* AgInSe₂(101) [I4̄2d] with a Nb₂AlC(101̄0) [P6₃/mmc] overlayer: ML-r2SCAN+rVV10 with HSE06 band edges (remark: this method failed a lab check) electron barrier -0.1 eV
* β-(InₓGa₁₋ₓ)₂O₃ (x = 0.125)/β-(AlₓGa₁₋ₓ)₂O₃ (x = 0.625) interface, pseudomorphic on β-In₀.₅Ga₁.₅O₃(010): an ML model of a dielectric-dependent hybrid + spin-orbit coupling (remark: this method failed a lab check) electron barrier from the first layer into the second 1.3 eV
* a-Sm₀.₆Ti₀.₄N₁.₁₃–GaN interface: ML-r2SCAN with hybrid band edges (remark: a learned potential made the glass; this method failed a lab check; 4f levels left out) electron barrier 0.2 eV
* orthorhombic V₁₅Sc₃Y₂Ge₁₅ in Pmma: ML-r2SCAN predicted band gap 0.0 eV
* tetragonal IrW₂V₅ in I4/mmm: ML-r2SCAN plasma frequency 5.0 eV
* Te₀.₇₆As₀.₁₄In₀.₁ glass: ML-r2SCAN+rVV10 (remark: a learned potential made the glass) formation energy 0.0 eV/atom
* Si₀.₈₉Sr₀.₁₁Ox glass: ML-HSE06 (remark: a learned potential made the glass) predicted gap with tail states 5.6 eV
* Cr in Im-3m, dilute Cu solute: ML-r2SCAN heat of solution from its element 0.9 eV